# Estimates from a network trained on simulations for possibly hypothetical materials

Formula & Symmetry & Theory & Ionisation energy [eV] \\
\hline
cubic Ge$_2$O$_3$Rb$_2$(1 0 0) slab & I2$_1$3 & ML-DFT-r2SCAN & 2.77 \\
monoclinic Ca$_9$Ge$_{13}$O$_{46}$Sc$_6$Sr$_2$(1 0 $\bar{1}$) slab & P2$_1$/m & ML-DFT-r2SCAN & 6.19 \\